crystal & space group & theory & r2SCAN electronic dielectric constant \\
\hline
CsK$_2$TlBr$_4$ & P2/m & ML-r2SCAN meta-GGA & 2.87 \\